Rough figures, taken from calculations and perturbed at random.

Within the approximate r2SCAN approximation, the solute-vacancy binding energy (positive if they attract) for diffusion of Au-site Ni via Au vacancies in gold (remark: 2 of the search's elastic bands or relaxations gave no result, which could hide a lower path) takes the value about 0.02 eV.
Checked the approximate r2SCAN migration barrier (in all three dimensions) for Fe$_\text{i}$ migration in magnesium monoxide (doubly positive, unpaired electrons: 4) and got about 0.41 eV.
For the complex formed by a C atom occupying a B lattice site and a C atom occupying a B lattice site in boron nitride (F-43m) (remark: some electrons of C_B–C_B(-4) may be the host's own; C_B–C_B(-4) may not be converged), we find the approximate r2SCAN transition level above valence band (0/-4) to be about 4.33 eV.
For the vacancy formation energy of Mo migration by the vacancy mechanism in Al (Fm-3m, fcc, on Al's site, paired with a vacancy of Al), approximate r2SCAN yields about 1.05 eV.
Density functional theory with approximate HSE06 puts the binding energy (positive if they attract) (Fermi level at the conduction band's bottom) for the complex formed by O in an interstitial position and substitutional Sn in germanium at -0.28 eV.
The table lists the approximate r²SCAN+rVV10 with HSE06 band edges valence offset (film less substrate) for Si$_3$N$_4$(10-10) [P31c] grown on SrTiO$_3$(110) [Pm-3m] as 2.12 eV.
In the approximate r2SCAN description of the complex formed by a N atom occupying an O lattice site and an Ag atom occupying a Zn lattice site in zinc monoxide, the metastable transition level above valence band (+2/+1) is -0.46 eV.
With exchange and correlation described by approximate r2SCAN, the migration barrier (within the (0 0 1) plane) for diffusion of Al-site Mg via Al vacancies in corundum aluminum(III) oxide (R-3c, net charge -4) (remark: 1 of the search's elastic bands or relaxations gave no result, which could hide a lower path; The guest and the vacancy have formal charges of one sign, so they may repel, and be kept together only by the definition) is about 2.4 eV.
For the transition level below conduction band (+2/+1) of the complex formed by a S atom occupying a C lattice site and a Mg atom occupying a Si lattice site in 4H-carborundum (remark: at or just beyond a band edge in HSE06), approximate HSE06 yields 3.2 eV.
[approximate HSE06] The metastable transition level below conduction band (+1/0) for B on Al's site next to S on N's site in wurtzite AlN (P63mc) is 0.38 eV.
